the LaGaO3–BiAlO3 heterointerface on KNbO3(001) was studied in an ML model of a dielectric-dependent hybrid with spin–orbit coupling (remark: this method failed a lab check), where its valence band offset of the first layer with respect to the second layer equals -0.63 eV.

Within an ML model of a dielectric-dependent hybrid with spin–orbit coupling, KNb0.5Sb0.5O3/LaScO3 on SrTiO3(001) (remark: this method failed a lab check) is found to have a valence band offset of the first layer with respect to the second layer of -0.59 eV.

the Ca0.5Sr0.5TiO3–KNb0.5Ta0.5O3 heterointerface on KTa0.5Nb0.5O3(001) was studied in an ML model of a dielectric-dependent hybrid with spin–orbit coupling (remark: this method failed a lab check), where its valence band offset of the first layer with respect to the second layer equals 0.23 eV.

Within an ML model of a dielectric-dependent hybrid with spin–orbit coupling, the NaSbO3–Ag0.5K0.5TaO3 heterointerface on BaTiO3(001) (remark: this method failed a lab check) is found to have a valence band offset of the first layer with respect to the second layer of -0.69 eV.

the SrSn0.5Zr0.5O3–Ag0.5K0.5TaO3 heterointerface on SrTiO3(001) was studied in an ML model of a dielectric-dependent hybrid with spin–orbit coupling (remark: this method failed a lab check), where its valence band offset of the first layer with respect to the second layer equals -0.87 eV.

Within an ML model of a dielectric-dependent hybrid with spin–orbit coupling, K0.5Ag0.5NbO3/PbTiO3 on Sr0.5Pb0.5Zr0.25Ge0.75O3(001) (remark: this method failed a lab check) is found to have a valence band offset of the first layer with respect to the second layer of -0.67 eV.

Within an ML model of a dielectric-dependent hybrid with spin–orbit coupling, the β-AlGa0.5In0.5O3–β-Ga1.5Al0.5O3 heterointerface on β-Al0.25In0.25Ga1.5O3(001) (remark: this method failed a lab check) is found to have a valence band offset of the first layer with respect to the second layer of -0.05 eV.

the LaLuO3–AgTaO3 heterointerface on BaSn0.5Ti0.5O3(001) was studied in an ML model of a dielectric-dependent hybrid with spin–orbit coupling (remark: this method failed a lab check), where its valence band offset of the first layer with respect to the second layer equals -0.17 eV.

β-AlGaO3/β-Al0.75In0.25GaO3 on β-Al0.5Ga1.5O3(001) was studied in an ML model of a dielectric-dependent hybrid with spin–orbit coupling (remark: this method failed a lab check), where its valence band offset of the first layer with respect to the second layer equals -0.11 eV.

Within an ML model of a dielectric-dependent hybrid with spin–orbit coupling, the PbZrO3–SrHfO3 heterointerface on AgNbO3(001) (remark: this method failed a lab check) is found to have a valence band offset of the first layer with respect to the second layer of 1.28 eV.

Within an ML model of a dielectric-dependent hybrid with spin–orbit coupling, the SrGe0.5Hf0.5O3–Na0.5K0.5TaO3 heterointerface on NdGaO3(001) (remark: this method failed a lab check) is found to have a valence band offset of the first layer with respect to the second layer of -0.15 eV.

Within an ML model of a dielectric-dependent hybrid with spin–orbit coupling, LaYO3/BiIn0.5Y0.5O3 on PbZr0.5Hf0.5O3(001) (remark: this method failed a lab check) is found to have a valence band offset of the first layer with respect to the second layer of -0.82 eV.

Within an ML model of a dielectric-dependent hybrid with spin–orbit coupling, the β-AlGaO3–β-Al1.5In0.25Ga0.25O3 heterointerface on β-Al0.75Ga1.25O3(−201) (remark: this method failed a lab check) is found to have a valence band offset of the first layer with respect to the second layer of -0.08 eV.

Within an ML model of a dielectric-dependent hybrid with spin–orbit coupling, the KSb0.25Ta0.75O3–KTaO3 heterointerface on SrTiO3(001) (remark: this method failed a lab check) is found to have a valence band offset of the first layer with respect to the second layer of -0.22 eV.

Within an ML model of a dielectric-dependent hybrid with spin–orbit coupling, LaAl0.25Lu0.75O3/SrHfO3 on SrTiO3(001) (remark: this method failed a lab check) is found to have a valence band offset of the first layer with respect to the second layer of 0.99 eV.

Within an ML model of a dielectric-dependent hybrid with spin–orbit coupling, the β-Ga2O3–β-Al0.75In0.5Ga0.75O3 heterointerface on β-Al0.5Ga1.5O3(−201) (remark: this method failed a lab check) is found to have a valence band offset of the first layer with respect to the second layer of -0.34 eV.